These calculated values have been blurred a little, so none is exact.

Using approximate HSE06, we find that the binding energy (positive if they attract) (between neutral defects) for the Nb-O pair (Nb_W–O_S) in tungstenite (WS₂) (P6₃/mmc, hexagonal) is about -0.12 eV.
Turning to Hf on In's site next to interstitial O in InGaZnO4 (P2/m, an ordered alloy), the approximate HSE06 binding energy (positive if they attract) (between neutral defects) amounts to 0.52 eV.
The short answer is that the approximate HSE06 binding energy (positive if they attract) (between neutral defects) for the Sb-Sb pair (Sb_Si–Sb_Si) in zincblende SiGe (ordered alloy structure) is -0.55 eV.
With exchange and correlation described by approximate HSE06, the binding energy (positive if they attract) (between neutral defects) for the C-S pair (C_O–S_O) in alpha-quartz SiO₂ is about 0.5 eV.
In approximate HSE06, the binding energy (positive if they attract) (between neutral defects) associated with the Re-H pair (Re_W–Hᵢ) in tungstenite (WS₂) (P6₃/mmc, hexagonal) (remark: the donor level of Re_W is probably too deep) is 1.8 eV.
System: the B-Cu pair (B_Si–Cuᵢ) in diamond cubic Si; functional: approximate HSE06; binding energy (positive if they attract) (between neutral defects): 2.2 eV.
For reference, the approximate HSE06 binding energy (positive if they attract) (between neutral defects) for the Ca-H pair (Ca_Zr–Hᵢ) in monoclinic ZrO₂ (remark: the host may rearrange around Ca_Zr(0)) is about 4.0 eV.
If you need the binding energy (positive if they attract) (between neutral defects) for the H-H pair (Hᵢ–Hᵢ) in c-BN, approximate HSE06 gives 3.76 eV.
The short answer is that the approximate HSE06 binding energy (positive if they attract) (between neutral defects) for the Al-Y pair (Al_Zr–Y_Zr) in m-ZrO₂ (remark: the host may rearrange around Al_Zr–Y_Zr(0)) is about 2.26 eV.
Question: For the vacancy-H pair (v_O–Hᵢ) in bixbyite Y₂O₃ (remark: the atom fills the vacancy), what is the binding energy (positive if they attract) (between neutral defects) in approximate HSE06? Answer: about 2.66 eV.
For the binding energy (positive if they attract) (between neutral defects) of the Si-vacancy pair (Si_In–v_In) in zincblende InP (F4̄3m, cubic) (remark: Si_In–v_In can rearrange into a lower defect; v_In(0) can rearrange into a lower defect; the host may rearrange around v_In(0); v_In can rearrange into a lower defect), approximate HSE06 yields about 0.95 eV.
In the case of the Zr-Li pair (Zr_Hf–Liᵢ) in monoclinic HfO₂ (remark: some electrons of Zr_Hf–Li_i(0) may be the host's own), the binding energy (positive if they attract) (between neutral defects) from approximate HSE06 is about 0.94 eV.
Approximate HSE06 | Al on Hf's site next to interstitial H in HfZrO4 (Pc, an ordered alloy) | binding energy (positive if they attract) (between neutral defects) | 4.92 eV
[approximate HSE06] The binding energy (positive if they attract) (between neutral defects) for Ge on Si's site next to interstitial C in diamond cubic Si (Fd-3m) is -0.06 eV.
